Estimates, from a fitted model

# ML-estimated melting point [kelvins]; ML-estimated atomic volume [Å³]
SrMgSiS4: 1400 23
Eu$_{3}$Tl: 1100 38
NbSe2Br13: 450 32
LaLi2: 710 27
Rb3PrBr6: 970 40
Pt3Sb2Se2: 1100 21
Tb$_{26}$In$_{9}$Ir$_{8}$: 1400 26
H$_{3}$CsS$_{2}$: 420 23
Gd$_{3}$Sn$_{2}$S$_{2}$: 1700 25
F$_{2}$: 78 15.2
RbFeSb$_{3}$Cl$_{18}$: 450 29
CoSnAs$_{2}$: 1000 18.9
LuGa: 1600 22
Hg0.06Mg2.94Sb0.995Bi0.995Te0.01: 1100 27
LiFeSe2: 1000 22
SiSb$_{2}$ (Pa-3, no. 205): 900 24